Neural-network predictions.

ML-r²SCAN+rVV10 with HSE06 band edges predicts that Pb(111) on Li2O(111) (antifluorite structure) has an electron barrier of 4.98 eV.